Task: estimate the ML-r²SCAN with HSE06's shift result for amorphous arsenic-tellurium-selenium (71 at.% As, 9 at.% Te and 20 at.% Se) (remark: a learned potential made the glass; this method failed a lab check).
Answer: predicted Tauc bandgap E_g 0.9 eV